Surrogate-model predictions

Q: What does ML-HSE06 give for the Ba_Hf-La_Zr pair in Hf0.5Zr0.5O2 in hafnia's polar orthorhombic form, with Hf and Zr in alternate (001) planes?
A: The binding energy of the pair in charge state +2 is 0.33 eV.

Task: estimate the ML-estimated HSE06 result for C on the Si sublattice and a single La atom replacing Si side by side in 3C-SiC (F-43m).
Answer: binding energy with pair and constituents neutral 1.2 eV

Task: estimate the ML-HSE06 result for the nearest-neighbour pair of an interstitial Li atom and the Te_O substitutional defect in monoclinic HfO2.
Answer: binding energy (positive if they attract) (Te_O(0) + Li_i(-1) → Te_O–Li_i(-1)) 0.8 eV

Task: estimate the surrogate HSE06 result for a P_Al substitution paired with a Ni interstitial in alpha-Al2O3 (R-3c) (remark: shallow levels aren't counted).
Answer: location of ε(0/-2) above the valence band edge 5.9 eV